The following values are all machine-learning estimates of the named functional's results, rather than calculations or measurements. Some random noise has been added.

In the case of the interface between Cu(001) and TiSi-ended Ti5Si3(0001) (Mn5Si3 structure) containing an amount of H equivalent to 0.40 ML (remark: this method has passed no lab check, and failed one on pairs that react), the relaxed separation energy per unit area from ML-predicted r2SCAN+rVV10 is about 2.9 J/m².
As for wurtzite-type GaN(10-10) covered first with Zr at 5.7 atoms per nm² and then with K(110) (remark: this method failed its lab check), the relaxed adhesion energy (work per area to split the interface, minimized over which surface keeps the impurity) with ML-predicted r2SCAN+rVV10 comes out at about 0.9 J/m².
ML-predicted HSE06 total binding energy (fully separated minus clustered, neutral charge states throughout) for a single Bi3GaV defect in germanium: 5.29 eV.
ML-predicted r2SCAN+rVV10 | Al(111)/calcium hexaboride-type LaB6(111) with 7.8 atoms/nm² of S between film and substrate (remark: this method has passed no lab check, and failed one on pairs that react) | work of adhesion (energy per area to part the interface into relaxed surfaces, leaving the impurity where the energy is lower) | about 0.5 J/m2
Note that the ML-predicted HSE06 pair binding energy for a defect pair in SiGe, ordered as zinc blende (the real alloy is random) with interstitial Zr next to As at a site normally held by Ge (remark: all defects neutral) is 0.30 eV.
With the ML-predicted r2SCAN+rVV10 functional, the film-substrate work of separation (including relaxation, with the impurity remaining on the surface where it is more stable) for rock salt-type VN(110) coated with Au(001), with 1.33 ML of Mn at the boundary (remark: this method has passed no lab check, and failed one on pairs that react) works out to 4.1 J/m².
Next is monolayer MoS2 with the Pd adatom sitting right next to one Te atom in place of a host S atom, where ML-predicted HSE06 puts the binding energy (separated minus paired, all defects neutral) at about 0.35 eV.
Here the interface segregation energy (lowest-energy interface site minus semiconductor bulk site) for one Fe atom in an interstitial position where ScNi2Ga (relaxed from COD 1523490) meets Si(001) (remark: an idealized interface) is given by ML-predicted r2SCAN as -1.81 eV.
For a substitutional In atom at the junction of Sb and Si(110) (remark: an idealized interface), the ML-predicted r2SCAN interface segregation energy (lowest-energy interface site minus semiconductor bulk site) is about -0.8 eV.
For the binding energy (neutral pair relative to its separate neutral parts, positive if bound) of the nearest-neighbour pair of one Te atom in place of a host N atom and Bi occupying one N site in β-Si3N4, ML-predicted HSE06 yields 0.4 eV.
Property: interface segregation energy (lowest-energy interface site minus semiconductor bulk site); system: substitutional Zn placed at the VN-on-Si(110) interface (remark: an idealized interface); ML-predicted r2SCAN value: -2.1 eV.
The value we adopt for the ML-predicted HSE06 pair binding energy (energy of the isolated neutral defects minus that of the neutral pair) of the first-neighbour pair formed by Ag at an interstitial site and one C atom in place of a host B atom in BN (F-43m) is 3.11 eV.
Based on ML-predicted r2SCAN, the interfacial segregation energy for the GdSi (FeB type)/SiGe(110) interface with a single Pd interstitial (remark: an idealized interface) is estimated at about -3.2 eV.
The table lists the ML-predicted r2SCAN interfacial segregation energy for Be at a site normally held by Si at the buried interface of BaGe6 (relaxed from COD 4341768)-covered Si(001) (remark: an idealized interface) as about -1.51 eV.
We consider the Al interstitial and the In-on-Ti substitution in adjacent positions in the TiO2 (P42/mnm) lattice, for which the ML-predicted HSE06 binding energy (energy released when two neutral defects form a neutral pair) is about 3.64 eV.
Question: For an interstitial Ni atom at an interface site in the Er3Si5/Ge(001) stack (remark: an idealized interface), what is the interface segregation energy (referenced to the dopant inside the semiconductor, negative if the best interface site attracts it) in ML-predicted r2SCAN? Answer: -2.7 eV.
In the ML-predicted HSE06 description of interstitial Fe next to Br occupying one Si site in SiGe (F-43m), the neutral-pair binding energy (positive when the pair is more stable than its separate neutral parts) is 1.43 eV.
